{"formula": "orthorhombic BBaBiF10", "sg": "#62", "xc": "ML-r2SCAN", "total IR intensity [km/mol]": 3430}
{"formula": "monoclinic CaGaWZn", "sg": "#12", "xc": "ML-r2SCAN", "absorptive part of the interband relative permittivity at 2 eV": 18.2}
{"formula": "monoclinic Li2S6TiY2", "sg": "#12", "xc": "ML-r²SCAN shifted to the HSE06 gap", "long-wavelength birefringence": 0.254}
{"formula": "monoclinic InSbTe2", "sg": "#11", "xc": "ML-r²SCAN+rVV10", "dielectric loss factor ε″ at 633 nm wavelength": 31.9}
{"formula": "Fr4Ba3PbBr3Cl9", "sg": "Pm", "xc": "ML-r²SCAN+rVV10 shifted to the HSE06 gap", "predicted E_onset − E_g [eV]": 0.130}
{"formula": "glassy Si0.05B0.05C0.79O0.11 (ρ = 2.525 g/cm³)", "xc": "ML-r²SCAN+rVV10", "remark": "a learned potential made the glass; the potential biases the coordination", "average CN": 3.1}
{"formula": "hexagonal TeV", "sg": "#194", "xc": "ML-r²SCAN and HSE06", "ionic dielectric constant": 1.69}
{"formula": "tetragonal CuF4Fe2O2", "sg": "#102", "xc": "ML-r²SCAN+U", "maximum integrated spin magnetization within an atomic sphere [μ_B]": 3.94}